Machine-learning estimates, not calculations

| crystal | space group | case | method | result |
|---|---|---|---|---|
| α-SnO | P4/nmm | Ti substituting for Sn next to Al on the Sn sublattice | ML-HSE06 | stabilization energy of the pair in Al_Sn(0) + Ti_Sn(0) → Al_Sn–Ti_Sn(0) -0.02 eV |
| bulk hexagonal BN | - | complex of Ge in place of one B atom and Hf substituting for B | estimated HSE06 | stabilization energy of the pair in Ge_B(0) + Hf_B(+1) → Ge_B–Hf_B(+1) 0.46 eV |
| zinc-blende CdTe | - | Al on Cd's site next to Mg on Cd's site | surrogate HSE06 | association energy for Al_Cd(+1) + Mg_Cd(0) → Al_Cd–Mg_Cd(+1) 0.06 eV |
| Ge-I | - | nearest-neighbour pair of the S_Ge substitutional defect and a single Au atom replacing Ge | surrogate HSE06 | pair binding energy at total charge 0 1.59 eV |
| wurtzite BeO | P63mc | In atom occupying a Be site paired with substitutional Ta on the Be sublattice | ML-estimated HSE06 | neutral complex dissociation energy 2.4 eV |
| HfZrO4 | Pc | complex of a Zn_Zr substitution and a Li atom at an interstitial site, an ordered alloy | surrogate HSE06 | binding energy at E_F = the conduction band's bottom 0.86 eV |
| cubic BAs | F-43m | Cu_i-O_i complex | estimated HSE06 | binding energy at E_F = the valence band's top 0.37 eV |
| bixbyite In2O3 | - | substitutional Al on the In sublattice paired with a La_In substitution | ML-HSE06 | complex binding energy with E_F at mid-gap 0.16 eV |
| wurtzite ZnO | P63mc | nearest-neighbour pair of the Cl-on-O substitution and a single Ga atom replacing O | ML-estimated HSE06 | energy released by the reaction Cl_O(+1) + Ga_O(-1) → Cl_O–Ga_O(0) 0.61 eV |
| diamond cubic Si | Fd-3m | Al_Si substitutional defect and the Bi-on-Si substitution side by side | ML-predicted HSE06 | binding energy when E_F lies at the conduction band's bottom 0.64 eV |
| anatase TiO2 | - | F on O's site next to Zn on Ti's site | surrogate HSE06 | equilibrium binding energy at mid-gap 0.47 eV |
| rutile tin dioxide | - | magnesium dopant on a tin site paired with the vanadium interstitial | surrogate DFT-HSE06 | association energy (isolated defects minus complex) for (Mg(Sn)-vanadium(i))^• from Mg(Sn)′′ + vanadium(i)^••• 3.7 eV |
| 4H-SiC | P63mc | Ga atom occupying a Si site paired with Y in place of one C atom | surrogate HSE06 | binding energy for Ga_Si(-1) + Y_C(0) → Ga_Si–Y_C(-1) 0.45 eV |
| bulk 2H-WS2 | - | Ca on W's site next to Re on W's site | ML-predicted HSE06 | binding energy of the neutral pair 1.62 eV |
| theta-Al2O3 | C2/m | one Ga atom in place of a host Al atom and the Ge_Al substitutional defect on neighbouring sites | surrogate HSE06 | energy gain upon Ga_Al(0) + Ge_Al(-1) → Ga_Al–Ge_Al(-1) 0.03 eV |
| bixbyite Y2O3 | - | N_O substitution beside gallium in place of one yttrium atom | ML-estimated HSE06 | binding energy at E_F = the conduction band's bottom -0.17 eV |
| wurtzite AlN | P63mc | complex of substitutional Na on the Al sublattice and Ti replacing an Al atom | ML-predicted HSE06 | complex binding energy, Na_Al(-1) + Ti_Al(+1) → Na_Al–Ti_Al(0) 0.92 eV |
| orthorhombic Si2N2O | - | F_N-Fe_i complex | ML-estimated HSE06 | binding energy (positive if they attract) (F_N(0) + Fe_i(0) → F_N–Fe_i(0)) 1.13 eV |
| CuAu-I ordered InGaAs2 | P-4m2 | substitutional Ge on the Ga site paired with a single C atom replacing As at nearest-neighbour distance, an ordered alloy | estimated HSE06 | binding energy for C_As(-1) + Ge_Ga(+1) → C_As–Ge_Ga(0) 0.37 eV |
| InGaZnO4 | P2/m | Al on In's site next to Ti on In's site, an ordered alloy | ML-HSE06 | binding energy (positive if they attract) (Fermi level at the conduction band's bottom) 0.02 eV |
| tetragonal SrTiO3 | - | complex of Be at a site normally held by Ti and La occupying one Sr site at nearest-neighbour separation | ML-predicted HSE06 | pair binding energy (Be_Ti(0) + La_Sr(+1) → Be_Ti–La_Sr(+1)) 0.05 eV |
| zinc-blende GaP | F-43m | nearest-neighbour configuration of Zr occupying one Ga site and In substituting for Ga | surrogate HSE06 | binding energy (positive if they attract) (In_Ga(0) + Zr_Ga(+1) → In_Ga–Zr_Ga(+1)) 0.05 eV |
| zinc-blende GaAs | - | 1NN complex of the Mg-on-Ga substitution with Re on the Ga sublattice | ML-HSE06 | binding energy of the complex formed via Mg_Ga(-1) + Re_Ga(0) → Mg_Ga–Re_Ga(-1) 0.09 eV |
| zinc-blende SiGe | - | Sc occupying one Si site next to a single Si vacancy, an ordered alloy | estimated HSE06 | pair binding energy for a Fermi level at the valence band's top 0.64 eV |